| Formula | Space group | System | Method | Remark | Result |
|---|---|---|---|---|---|
| amorphous Si63Ag37 oxide | - | - | ML-r2SCAN+rVV10 | a learned potential made the glass | energy of formation ΔE$_f$ -2.36 eV/atom |
| Ba$_6$N$_2$Rh | #12 | - | ML-r2SCAN | - | Drude plasma frequency 1.63 eV |
| Ag$_2$BiLu$_2$ (111) | #127 | - | ML-r2SCAN | - | vacuum work function 3.68 eV |
| tetragonal SrWO$_4$(112)/cubic ZnS(100), lattice match 2 | - | - | ML-r2SCAN+rVV10 with HSE06 band edges | - | ΔE$_v$ (SrWO$_4$ relative to ZnS) -2.81 eV |
| Na$_3$O$_4$V | #121 | - | ML-r2SCAN+rVV10 | - | static relative permittivity 5.26 |
| Nb$_2$O$_{24}$P$_6$SiSn | #146 | - | ML-r2SCAN | - | conduction-band effective mass 8.9 m_0 |
| AgAlNbO4 | I-4 | Sb on Nb's site | ML-HSE06 | further charges may be stable | transition level ε(+/0) measured from the VBM 0.49 eV |
| a-La-Ga-Ge-O (cation ratio La:Ga:Ge = 53:34:13) | - | - | ML-r2SCAN+rVV10 | a learned potential made the glass | elastic modulus (E) 82 GPa |
| a-Al-Ti-Hf-Pb-O (cation ratio Al:Ti:Hf:Pb = 42:33:19:6) | - | - | ML-r2SCAN with HSE06's shift | a learned potential made the glass; this method failed a lab check | estimated optical band gap (Tauc) 4.20 eV |
| amorphous silicon-selenium-sulfur (11 at.% Si, 40 at.% Se and 49 at.% S) | - | - | an ML model of a learned potential | - | ρ 2.73 g/cm3 |
| In$_2$O$_{12}$W$_3$ | #60 | O self-interstitial | ML-r2SCAN with HSE06 band edges | further charges may be stable | transition level ε(+/0) measured from the VBM 1.12 eV |
| Br$_3$InKLi | #11 | - | ML-r2SCAN+rVV10 | - | conduction-band effective mass 0.87 m_0 |
| Ba$_4$GeNi$_8$O$_{18}$Si$_2$ | #143 | - | ML-r2SCAN+U | - | valence-band hole effective mass 9.1 m_0 |
| Rh3Sn | Pm-3m | - | ML-r2SCAN | - | electron-phonon resistivity at 300 K 23.5 μΩ-cm |
| Sn$_3$Pt–a-Al$_2$O$_3$ interface | - | - | ML-r2SCAN | a learned potential made the glass | work of separation W$_{sep}$ without relaxation 0.41 J/m^2 |
| hexagonal WSe$_2$(0001)/cubic PtP$_2$(110) | - | - | ML-r2SCAN+rVV10 with HSE06 band edges | - | ΔE$_v$ (WSe$_2$ relative to PtP$_2$) 0.31 eV |